According to ML-r2SCAN+U+rVV10 shifted to the HSE06 gap, MnRb3Cl5 [I4/mcm, no. 140] has a real part of the refractive index for E ∥ c at 589 nm of 1.6.

At the ML-r2SCAN shifted to the HSE06 gap+SOC level, TiBi2MgO6 [R3, no. 146] shows a real part of the refractive index for E ∥ c at 589 nm of 2.4.

At the ML-r2SCAN+U+rVV10 shifted to the HSE06 gap level, MnMgCl6 [P-31m, no. 162] shows a real part of the refractive index for E ∥ c at 589 nm of 2.3.

According to ML-r2SCAN shifted to the HSE06 gap, Zn2HoLaK2F12 [Cc, no. 9] has a real part of the refractive index for E ∥ c at 589 nm of 1.5.

At the ML-r2SCAN shifted to the HSE06 gap level, Rb2Pu(PO4)2 [P-3] shows a real part of the refractive index for E ∥ c at 589 nm of 1.6.

At the ML-r2SCAN+rVV10 shifted to the HSE06 gap level, RePCl2 [P3m1, no. 156] shows a real part of the refractive index for E ∥ c at 589 nm of 2.7.

According to ML-r2SCAN+rVV10 shifted to the HSE06 gap, BiOI [P4/nmm, no. 129] has a real part of the refractive index for E ∥ c at 589 nm of 2.7.

At the ML-r2SCAN shifted to the HSE06 gap level, TaBa2O3N [Immm, no. 71] shows a real part of the refractive index for E ∥ c at 589 nm of 2.3.

At the ML-r2SCAN+rVV10 shifted to the HSE06 gap level, VPO4 [Pmmn, no. 59] shows a real part of the refractive index for E ∥ c at 589 nm of 1.9.

According to ML-r2SCAN+U shifted to the HSE06 gap, Fe4Tm2Sr2O11 [Fdd2, no. 43] has a real part of the refractive index for E ∥ c at 589 nm of 2.2.

At the ML-r2SCAN shifted to the HSE06 gap level, Ba4MnGa2Te6F4 [Cmce] shows a real part of the refractive index for E ∥ c at 589 nm of 2.6.

According to ML-r2SCAN+rVV10 shifted to the HSE06 gap, HgCa2S2I2 [C2/m, no. 12] has a real part of the refractive index for E ∥ c at 589 nm of 2.3.

According to ML-r2SCAN shifted to the HSE06 gap, InSrCsCl3F3 [P312, no. 149] has a real part of the refractive index for E ∥ c at 589 nm of 1.5.

According to ML-r2SCAN shifted to the HSE06 gap, PdMg2Rb3F9 [P-3m1, no. 164] has a real part of the refractive index for E ∥ c at 589 nm of 1.5.

According to ML-r2SCAN shifted to the HSE06 gap, Ag2HgSnS4 [Pmn21] has a real part of the refractive index for E ∥ c at 589 nm of 2.8.

At the ML-r2SCAN+U shifted to the HSE06 gap level, Pb2NiSrBaO2 [P1, no. 1] shows a real part of the refractive index for E ∥ c at 589 nm of 3.1.

According to ML-r2SCAN+U+rVV10 shifted to the HSE06 gap, W2K3CsBr3ClF8 [P21/c, no. 14] has a real part of the refractive index for E ∥ c at 589 nm of 1.7.

According to ML-r2SCAN+U+rVV10 shifted to the HSE06 gap, VPb2CsF8 [P-3, no. 147] has a real part of the refractive index for E ∥ c at 589 nm of 1.7.

At the ML-r2SCAN shifted to the HSE06 gap level, RaMgPF [P4/nmm] shows a real part of the refractive index for E ∥ c at 589 nm of 2.4.

At the ML-r2SCAN shifted to the HSE06 gap level, Hf2CoCuSn2 [P-4m2] shows a real part of the refractive index for E ∥ c at 589 nm of 5.4.

At the ML-r2SCAN+rVV10 shifted to the HSE06 gap level, CdLi2GeTe4 [I-4, no. 82] shows a real part of the refractive index for E ∥ c at 589 nm of 3.2.

According to ML-r2SCAN shifted to the HSE06 gap, Sn2CaO3 [C2/c, no. 15] has a real part of the refractive index for E ∥ c at 589 nm of 2.6.

At the ML-r2SCAN shifted to the HSE06 gap level, PtFeRb4O4 [P212121, no. 19] shows a real part of the refractive index for E ∥ c at 589 nm of 1.9.

At the ML-r2SCAN+rVV10 shifted to the HSE06 gap level, SnMg5Br12 [C2/m, no. 12] shows a real part of the refractive index for E ∥ c at 589 nm of 2.0.